# Values estimated by a neural network (not calculations)

Compound  Theory  Remark  Density [g/cm3]
amorphous La61Si23Ti16 oxide  ML-r2SCAN+rVV10  a learned potential made the glass  5.27
zinc silicon tin oxide glass (Zn0.52Si0.24Sn0.24O1.48)  ML-r2SCAN+rVV10  a learned potential made the glass  5.03
hafnium gallium oxide glass (Hf0.75Ga0.25O1.875)  ML-r2SCAN+rVV10  a learned potential made the glass  8.59
hafnium silicon phosphorus oxide glass (Hf0.5Si0.27P0.23O2.115)  ML-r2SCAN+rVV10  a learned potential made the glass  5.42